Rough figures, taken from calculations and perturbed at random.

For reference, the approximate hybrid DFT (HSE06) top of the highest hop in which the guest moves for V_Al-mediated Hf_Al diffusion in θ-Al2O3 (doubly negative) is 2.12 eV.
Evaluating the lowest energy found relative to the nearest pair (charge -1, 2.52 Å apart) for a phosphorus–beryllium defect pair (P_C–Be_C) in diamond (C) with approximate DFT (r2SCAN) gives -0.49 eV.
Within approximate HSE06 (Ansatz, unrelaxed, k points: 2), the shift of the electron barrier for P for Si in plane 2 (site 1, with 3 Ge and 1 Si as neighbours) at a contact of amorphous Ni0.50(Si,Ge)0.50 on Si0.5Ge0.5, sample 4 comes to about -0.6 eV.
In the approximate DFT (r2SCAN) description of silicon diffusing interstitially in rutile GeO2 (doubly positive) (remark: At the lowest form or the saddle a carrier is only weakly bound, and spreads over much of the supercell), the upper bound on the migration barrier (in all three dimensions) is about 2.09 eV.
For a system consisting of V_O-mediated F_O diffusion in corundum Al2O3 (singly positive) (remark: At the highest saddle the closed shell isn't the lowest electronic state), the approximate hybrid DFT (HSE06) top of the highest hop in which the guest moves is 3.96 eV.
The approximate HSE06 + SOC result for the electron barrier from the first layer into the second of the InSb0.375As0.625/InSb0.1875As0.8125 heterojunction, pseudomorphic on InAs(001) (remark: a layer has next to no gap) is -0.13 eV.
